Within ML-r2SCAN+rVV10, Ag(001) on a W-ended CuAl2-type W2B(001) substrate (remark: this method failed a lab check) is found to have a work of separation of 3.13 J/m2.
Within ML-r2SCAN+rVV10, Ru(0001) on a Si-ended W5Si3-type W5Si3(110) substrate (remark: this method failed a lab check) is found to have a work of separation of 4.42 J/m2.